Machine-learning estimates for real and hypothetical materials (not first-principles results):

Compound  Symmetry  System  Method  Remark  Result
bilayer SnTe2  -  -  ML-r2SCAN+rVV10  this method failed a lab check  work of separation 0.323 J/m²
Mg4Sc3Y  P4/mmm  -  ML-r2SCAN meta-GGA  -  shear modulus 28.6 GPa
SnFe2MgO6  R3  -  ML-HSE06, on the structure from r2SCAN  -  electronic permittivity 4.63
V3SiO6  R-3  -  ML-r2SCAN meta-GGA  -  resistivity at 300 K 99 μΩ cm
Ga2Ca3S6  C2/c  (10-1) face, from the bulk band edges  ML-r2SCAN meta-GGA  -  ionization potential 5.42 eV
Ga5Ba5Ge  P-6m2  (0001) face  an ML model of the study of adsorption in HSE06+D4 (starting from r2SCAN's structures)  -  adsorption energy of O by HSE06+D4 -1.58 eV
YTiAl4  F-43m  (111) surface  ML-r2SCAN meta-GGA  -  adsorption energy of H by r2SCAN -0.70 eV
Al5AuNiNb  Imm2  -  ML-r2SCAN meta-GGA  -  formation energy -0.43 eV/atom